# A fitted model's guesses (not simulated directly)

According to ML-r²SCAN, Rb2CaP2O6 (Imma) has an electron DOS mass mde of 0.65 m₀.
According to ML-r²SCAN, Li3YN2 (P-3m1) has an electron DOS mass mde of 1.22 m₀.
At the ML-r2SCAN+rVV10 level, BaSr3Hg2P4 (P3221) shows an electron DOS mass mde of 0.252 m₀.
At the ML-r2SCAN+rVV10 level, C3H7I2HfO2Pb (P21/c) shows an electron DOS mass mde of 4.0 m₀.
According to ML-r2SCAN+U, CsAl2P5O16 (Pc) has an electron DOS mass mde of 0.53 m₀.
According to ML-r²SCAN, AgBiO2 (R-3m) has an electron DOS mass mde of 0.60 m₀.
According to ML-r2SCAN+rVV10, RbKS5 (Pnn2) has an electron DOS mass mde of 2.56 m₀.
At the ML-r²SCAN level, Mg4Ti3O10 (I4/mmm) shows an electron DOS mass mde of 1.86 m₀.
At the ML-r²SCAN level, Ba2Al2Ge2O7 (P-31m) shows an electron DOS mass mde of 1.29 m₀.
According to ML-r2SCAN+rVV10, CaZrCl6 (C2/m) has an electron DOS mass mde of 4.4 m₀.
At the ML-r²SCAN level, RbPd2Br5 (Imma) shows an electron DOS mass mde of 3.1 m₀.
According to ML-r2SCAN+U, PuTi3Cl2O7 (P1) has an electron DOS mass mde of 9.0 m₀.
At the ML-r2SCAN+rVV10 level, K3Y2ErSe6 (C2/m) shows an electron DOS mass mde of 1.26 m₀.
According to ML-r²SCAN, Ba5Y2Al2ZrO13 (Cc) has an electron DOS mass mde of 1.28 m₀.
According to ML-r2SCAN+rVV10, AlPaO4 (C2/m) has an electron DOS mass mde of 11.6 m₀.
At the ML-r²SCAN level, Pa4Ni2Se3S9 (P21/c) shows an electron DOS mass mde of 5.6 m₀.
According to ML-r2SCAN+rVV10, InBrCl2 (P42/mnm) has an electron DOS mass mde of 0.41 m₀.
At the ML-r2SCAN+rVV10 level, thallous sulfide (P63/mmc) shows an electron DOS mass mde of 0.63 m₀.
At the ML-r2SCAN+rVV10 level, K3YAs2S6 (C2/m) shows an electron DOS mass mde of 1.53 m₀.
At the ML-r²SCAN level, Ba2CdAg3Bi3F18 (P-1) shows an electron DOS mass mde of 2.60 m₀.
At the ML-r2SCAN+U level, BaVAs2O8 (P21/c) shows an electron DOS mass mde of 16.3 m₀.
At the ML-r2SCAN+U+rVV10 level, K2LiCrI6 (P-3m1) shows an electron DOS mass mde of 4.0 m₀.
At the ML-r2SCAN+rVV10 level, Ba2TeCl2 (I4/mmm) shows an electron DOS mass mde of 0.94 m₀.
According to ML-r2SCAN+U+rVV10, Cs2FeH4 (I4/mmm) has an electron DOS mass mde of 1.88 m₀.